# Learned estimates of DFT results (not first-principles results)

## Sc5NbRu4 (P4/mmm)
ML-r²SCAN results
interband ε2 (0.75 eV): 36.2

## Ti2V4Al3O3 (C2/c)
ML-r²SCAN results
interband ε2 (0.75 eV): 34.4

## Pt2Au3 (R-3m)
ML-r²SCAN results
interband ε2 (0.75 eV): 48.6

## Mg6FeRu5 (Immm)
ML-r²SCAN results
interband ε2 (0.75 eV): 55

## SrAg4As3 (P4/mmm)
ML-r²SCAN results
interband ε2 (0.75 eV): 14.7

## Sc2Ga4Al3 (P-3m1)
ML-r²SCAN results
interband ε2 (0.75 eV): 63

## Bi4InSr (F-43m)
ML-r2SCAN+rVV10 results
interband ε2 (0.75 eV): 77

## Bi2Y6SbTe3 (C2/m)
ML-r2SCAN+rVV10 results
interband ε2 (0.75 eV): 2.57

## Pd7AlP2Ge2 (I4/mmm)
ML-r²SCAN results
interband ε2 (0.75 eV): 40.6

## SnRu2Zr (P4/mmm)
ML-r²SCAN results
interband ε2 (0.75 eV): 19.6

## YLa4Te5 (I4/mmm)
ML-r2SCAN+rVV10 results
interband ε2 (0.75 eV): 5.9

## SrCa3Zr7Sc5Ga6 (Amm2)
ML-r²SCAN results
interband ε2 (0.75 eV): 41.3